| compound | space group | system | theory | remark | result |
|---|---|---|---|---|---|
| (La,Tb)O_x-inserted amorphous SiO2/HfO2 (inserted cations: 75% La, 25% Tb) | - | - | ML-r2SCAN meta-GGA | a learned potential made the glass; this method failed a lab check; the HfO2 is largely crystalline | threshold shift -0.59 V |
| Lu-doped Ta2O5 glass (11 cation % Lu) | - | - | ML-r2SCAN+rVV10 | a learned potential made the glass | Young's modulus 92 GPa |
| Hg0.6875Cd0.0625Mg0.25S0.6875Te0.3125/Mg0.875Hg0.125Te on a (001) CdTe substrate | - | - | ML-HSE06 + spin-orbit coupling | this method failed a lab check | hole barrier from the first layer into the second 0.4 eV |
| Al28Hf12O48N12 glass | - | - | ML-r2SCAN meta-GGA | a learned potential made the glass | static dielectric constant 13 |
| Mg5B6 | Pmma, orthorhombic | (1 1 3) facet | ML-r2SCAN meta-GGA | - | work function 3.7 eV |
| HgRh2Se4 | Fd-3m, cubic | Rh-site Mg (Mg_Rh), in the growth limit that most favours this defect | ML-r2SCAN with HSE06 band edges | further charges may be stable | formation energy with Fermi level in mid gap 0.7 eV |
| TiAl(101) bonded to α-MoB-type WB(112) | - | - | ML-r2SCAN+rVV10 | this method failed a lab check | work of separation 4.1 J/m² |
| Bi6ZnO7(PO4)2 | C2, monoclinic | O-site F (F_O), in the growth limit that most favours this defect | ML-r2SCAN with HSE06 band edges | further charges may be stable | formation energy with Fermi level in mid gap -0.3 eV |
| Y3Ga10Co2SnAu6 | Immm, orthorhombic | (1 0 1) facet | ML-r2SCAN meta-GGA | - | work function 4.3 eV |
| CoTcF6 | R-3 | - | ML-r2SCAN+U | - | hole mass 13 m_e |
| Cd2BeSe2S | Cmc21, orthorhombic | Be-site Al (Al_Be) | ML-HSE06 hybrid DFT | further charges may be stable | transition level above valence band (+1/0) 2.5 eV |
| Li3Pt7Rh2 | R-3m, rhombohedral | - | ML-r2SCAN meta-GGA | - | resistivity at 300 K 23 μΩ cm |
| Sb12H12Cl4Bi2Pt | P-1, triclinic | - | ML-r2SCAN+rVV10 | - | energy of formation -0.2 eV per atom |
| Zn-doped B2O3 glass (14 cation % Zn) | - | - | ML-r2SCAN+rVV10 | a learned potential made the glass | formation energy -2.4 eV/atom |
| amorphous Nb50Ge50 oxide | - | - | ML-r2SCAN+rVV10 | a learned potential made the glass | formation energy -2.3 eV/atom |
| Ba2Sr2SnS2 | R3m, rhombohedral | - | ML-r2SCAN meta-GGA | - | bulk modulus 33 GPa |
| fluorine in nickel at 650 K | - | - | ML-r2SCAN meta-GGA | - | free energy of segregation to grain boundaries -1.4 eV |
| Sb(0001) bonded to orthorhombic perovskite-type YAlO3(100) | - | - | ML-r2SCAN+rVV10 with HSE06 band edges | - | electron barrier 3.8 eV |
| amorphous Sr88P12 oxide | - | - | ML-r2SCAN meta-GGA | a learned potential made the glass | static dielectric constant 13 |
| Sm2(CN2)NCl | Cmmm, orthorhombic | - | ML-r2SCAN meta-GGA | - | mean electron mass 0.7 electron masses |
| BaW2O6 | Cmcm | - | ML-r2SCAN meta-GGA | - | plasma frequency 3.1 eV |
| AlVO4 | I41/amd, tetragonal | O-site Au (Au_O) | ML-r2SCAN with HSE06 band edges | further charges may be stable | transition level above valence band (+1/0) 2.8 eV |
| Pm-3m ZrIr3(100) on R-3m B6O(10-11) | - | - | ML-r2SCAN+rVV10 with HSE06 band edges | this method failed a lab check | electron barrier 1.3 eV |
| Bi(0001) on LaAlO3(11−20) (rhombohedral perovskite structure) | - | - | ML-r2SCAN+rVV10 with HSE06 band edges | - | electron barrier 1.8 eV |